However they are worded, all statements below give machine-learned estimates of the named method's results, not calculations or measurements. Some random noise has been added.

[ML-predicted HSE06 hybrid DFT] The Eb (neutral defects, positive if bound) for a Se_O-Mn_La pair in rhombohedral lanthanum aluminium oxide is 1.7 eV.
In the case of an empty Mo lattice site with copper occupying one Te site as its nearest neighbour in 1L-MoTe2, the pair binding energy (energy of the isolated neutral defects minus that of the neutral pair) from ML-predicted HSE06 hybrid DFT is 1.7 eV.
As for the aluminum–titanium complex (Al(i)–Ti(i)) in ZnTe (zinc telluride), the binding energy of the complex (positive means attraction) for neutral defects with ML-predicted HSE06 hybrid DFT comes out at 1.1 eV.
For a vacancy of Mg next to Zr on Mg's site in MgO (Fm-3m), the ML-predicted HSE06 hybrid DFT binding energy of the complex (energy cost of separating the pair) for neutral defects is about 6.41 eV.
With the ML-predicted HSE06 hybrid DFT functional, the pairing energy (neutral pair from neutral constituents, positive if bound) for a Sc–P defect pair (Scᵢ–P(W)) in 2H-WS₂ works out to about 1.94 eV.
In ML-predicted HSE06 hybrid DFT, the binding energy Eb for neutral pair from neutral constituents (> 0 is attractive) associated with a tantalum–cobalt defect pair (Ta_i–Co_i) in hexagonal boron nitride is about 1.8 eV.
At the ML-predicted HSE06 hybrid DFT level, the E_bind (positive = bound) for neutral pair from neutral constituents for the B–Mo complex (Bᵢ–Moᵢ) in GaSb (gallium antimonide) is 2.0 eV.
The ML-predicted HSE06 hybrid DFT binding energy Eb (energy cost of separating the pair) for neutral pair from neutral constituents for a complex of a Mo interstitial defect and a C atom occupying an Y lattice site (Moᵢ–C_Y) in cubic Y₂O₃ is 5.2 eV.
Method: ML-predicted HSE06 hybrid DFT; property: binding energy (positive if they attract) (between neutral defects); structure: a vacancy of O next to Ni on Cu's site in Cu2O (Pn-3m); value: about 0.7 eV.
Within the ML-predicted HSE06 hybrid DFT approximation, the binding energy Eb (energy released on pairing) for neutral pair from neutral constituents for La on Si's site next to interstitial Ru in 3C-SiC (F-43m) takes the value 2.7 eV.
[ML-predicted HSE06 hybrid DFT] The binding energy (positive if they attract) (between neutral defects) for Sb on La's site next to Se on O's site in hexagonal La2O3 (P-3m1) is -0.2 eV.
